ML-DFT-r2SCAN gives a (100)-oriented W9Al27Sb17PSe18 surface (space group Pmm2, no. 25) an ionisation energy of 4.79 eV.

ML-r2SCAN+rVV10 predicts that a (110)-oriented Na2InAlTe4 surface (space group I-42m, no. 121) has an ionisation energy of 4.19 eV.